Machine-learning estimates, not calculations

estimated HSE06 gives a complex of a Cd atom occupying a Zn site and Mg on the Ga site in crystalline InGaZnO4, with Ga and Zn ordered in rows a binding energy (positive if they attract) (Cd_Zn(+1) + Mg_Ga(0) → Cd_Zn–Mg_Ga(+1)) of 0.11 eV.
estimated HSE06 gives a nearest-neighbor pair of molybdenum at a gallium site and calcium in place of one gallium atom in β-Ga2O3 a fixed-charge binding energy (q = 0) of 0.53 eV.
ML-predicted HSE06 gives an Al vacancy beside Mn replacing an Al atom in 2H-AlN (remark: shallow levels aren't counted) a ε(-1/-2) − E_V of 2.49 eV.
ML-estimated HSE06 gives the interstitial Sn atom with charge +4 in ZrO2 (tetragonal) an energy barrier for diffusion (excluding formation) of 2.61 eV.
ML-estimated HSE06 predicts that an I_O substitution paired with Li at a Be site in wurtzite BeO has a defect-pair binding energy for I_O(+1) + Li_Be(0) → I_O–Li_Be(+1) of 2.08 eV.
estimated HSE06 hybrid DFT predicts that Mg on Sc's site next to interstitial vanadium (V, which isn't a vacancy) in cubic Sc2O3 in Ia-3 has a binding energy Eb for (Mg_Sc–vanadium_i)⁺ from Mg_Sc⁻ + vanadium_i²⁺ (positive if bound) of 0.98 eV.
estimated HSE06 gives a defect pair of vanadium in an interstitial position and hydrogen in an interstitial position in cubic boron monoarsenide a binding energy of the complex (H_i⁻ + vanadium_i⁺ ⇌ (H_i–vanadium_i)⁰, energy cost of separating the pair) of 1.71 eV.
ML-HSE06 predicts that interstitial Hf atoms in charge state +2 in Y3Al5O12 (garnet) has a migration energy of 1.55 eV.
estimated HSE06 gives the Ag_Si-C_Si complex in diamond cubic Si in Fd-3m a binding energy for E_F pinned at mid-gap of 0.77 eV.
ML-predicted HSE06 predicts that I_Ge with a neighbouring V_Ge in charge state -1 in Ge in Fd-3m (diamond-cubic) has a long-range migration barrier of 1.35 eV.
surrogate r2SCAN predicts that Hf atom at an interstitial site with charge +4 in Si2N2O (orthorhombic) has a migration barrier of 1.45 eV.
ML-HSE06 gives the nearest-neighbour configuration of Cu substituting for Ga and the Sb_Ga substitutional defect in wurtzite GaN a binding energy (positive if they attract) (Cu_Ga(-1) + Sb_Ga(+2) → Cu_Ga–Sb_Ga(+1)) of 1.03 eV.
ML-HSE06 gives Mg on Si's site next to interstitial O in α-quartz SiO2 in P3221 (remark: shallow levels aren't counted) a (+1/0) level measured from the valence band maximum of 1.37 eV.
ML-estimated r2SCAN predicts that O-site I with an adjacent O vacancy in charge state -1 in HfO2 (polar orthorhombic) has a migration barrier of 3.31 eV.
ML-predicted HSE06 gives the S_C-Se_Si complex in 4H-SiC (remark: shallow levels aren't counted) a position of the +1/0 level above the VBM of 2.61 eV.
ML-estimated r2SCAN predicts that mobile interstitial Ni in charge state +3 in LaAlO3 in R-3c (rhombohedral) has a migration barrier of 2.73 eV.